Neural-network predictions for materials that may not exist (not first-principles results):

ML-r2SCAN+rVV10 with HSE06 band edges run on Nb2O5(110)/Nb(110) interface finished: n-type Schottky barrier = 0.3 eV
ML-r2SCAN run on germanium carbide [P3_121, No. 152], at T = 300 K finished: isotopically pure lattice thermal conductivity = 84 W/m-K
ML-r2SCAN run on La2O3-Al2O3 glass (38 mol% Al2O3, balance La2O3) (remark: a learned potential made the glass) finished: static relative permittivity ε_r = 20
ML-r2SCAN run on RhGaSi3 [I4mm] finished: B_0 = 130 GPa
ML-r2SCAN+rVV10 run on bilayer of CdTeO3(H2O) (remark: this method failed a lab check) finished: work of separation = 0.35 J/m^2
ML-r2SCAN run on BV3O9 [C2/c] (remark: without LO-TO splitting) finished: ω_max(Γ) = 1174 1/cm
ML-r2SCAN run on iron nickel germanide Fe3NiGe6 [P-4c2, No. 116] finished: resistivity ρ at 300 K = 78 micro-ohm cm
ML-r2SCAN run on In0.39Ga0.36Zn0.25O1.375 glass (remark: a learned potential made the glass) finished: static relative permittivity ε_r = 14
ML-r2SCAN with HSE06 band edges run on AlGaN2(000-1)–WNi4 interface (remark: this method failed a lab check) finished: n-type Schottky barrier = 2.3 eV
ML-r2SCAN with HSE06 band edges run on AlGaN2(000-1)–NbH2 interface (remark: this method failed a lab check) finished: n-type Schottky barrier = 2.3 eV
ML-r2SCAN run on Pt3Mo12Cu4AlC4 [P1, No. 1] finished: formation energy from the elements = -0.1 eV per atom
an ML model of a dielectric-dependent hybrid + spin-orbit coupling run on interface of PbSn0.25Zr0.75O3 with Ca0.5Ba0.5SnO3, coherently strained to (001)-oriented SrTiO3 (remark: this method failed a lab check) finished: CBO (Ba0.5Ca0.5SnO3 relative to PbZr0.75Sn0.25O3) = -0.2 eV
ML-r2SCAN run on potassium sodium vanadium oxide K3NaV2O7 [C2/m, No. 12] finished: conduction-band effective mass = 8 m_e
ML-HSE06 run on C10H10B2N4 [P2_1/m, No. 11], substitutional Al on the H site (remark: further charges may be stable) finished: acceptor ionization energy (-/0) = 3.6 eV
ML-r2SCAN run on Ir6Sn8Ga12MnY4 [P3m1, No. 156] finished: plasma frequency ω_p = 2.7 eV
ML-r2SCAN and PBEsol+U run on calcium rhodium oxide Ca3RhO6 [Immm, No. 71] finished: high-frequency dielectric constant = 10
ML-r2SCAN+rVV10 run on B2 PrMg(110) on top of rhombohedral KYS2(10-14) (remark: this method failed a lab check) finished: work of separation = 0.8 J/m^2
ML-r2SCAN with HSE06 band edges run on silver ditungstate [P-1, No. 2], substitutional Cl on the O site (remark: further charges may be stable) finished: donor level (0/+) above E_v = 2.1 eV
ML-r2SCAN run on Si(001)–V3B2 interface finished: interfacial energy = 1.4 J/m^2
ML-RPBE run on arsenic monosulfide [P-3m1, No. 164], (0001) slab finished: N adsorption energy (RPBE) = 2.2 eV
ML-HSE06 with spin-orbit coupling where it matters, over all directions run on potassium rubidium sodium arsenide KRb3Na20As8 [Fmmm, No. 69], carriers: electrons finished: conduction-band effective mass = 0.15 m_e
ML-r2SCAN run on crystalline Ta3WC4 on amorphous HfSiO4 with 4.5 O/nm² between them (remark: a learned potential made the glass) finished: work per unit area to separate the interface without relaxation = 2.5 J/m^2
ML-r2SCAN run on S solute in Co at 800 K finished: grain boundary segregation free energy = -1.0 eV
ML-PBEsol run on strontium iron arsenide SrFeAs3 [Cmcm, No. 63] finished: estimated E_gap = 0.0 eV